Output of a DFT surrogate for materials that may not exist

Calculations on the Zn/CdZnTe2 (001) metal-semiconductor junction with ML-r2SCAN meta-GGA yield an interfacial energy of 0.57 J m⁻². Calculations on the VPt2/ZnSe (001) metal-semiconductor junction with ML-r2SCAN meta-GGA yield an interfacial energy of 1.37 J m⁻². With ML-r2SCAN meta-GGA, we obtain for the Ti2N/InP (100) metal-semiconductor junction an interfacial energy of 0.42 J m⁻². With ML-r2SCAN meta-GGA, we obtain for the PdCu3/BAs (110) metal-semiconductor junction an interfacial energy of 1.25 J m⁻². With ML-r2SCAN meta-GGA, we obtain for VB2 on InGaAs2(001) an interfacial energy of 1.80 J m⁻². Calculations on VGe2 on CdSe(000-1) with ML-r2SCAN meta-GGA yield an interfacial energy of 0.98 J m⁻². With ML-r2SCAN meta-GGA, we obtain for the Hf3Rh5/SiGe (100) metal-semiconductor junction an interfacial energy of 0.44 J m⁻². With ML-r2SCAN meta-GGA, we obtain for the Ta/Ga2AsSb (110) metal-semiconductor junction an interfacial energy of 0.49 J m⁻². With ML-r2SCAN meta-GGA, we obtain for the Y3Ge5/GaN (10-10) metal-semiconductor junction an interfacial energy of 0.47 J m⁻². Calculations on the TiTe/c-BN (001) metal-semiconductor junction with ML-r2SCAN meta-GGA yield an interfacial energy of 2.54 J m⁻². Calculations on the ScNi/6H-SiC (000-1) metal-semiconductor junction with ML-r2SCAN meta-GGA yield an interfacial energy of 1.08 J m⁻². Calculations on the TiSb2/Ge (110) metal-semiconductor junction with ML-r2SCAN meta-GGA yield an interfacial energy of 0.91 J m⁻².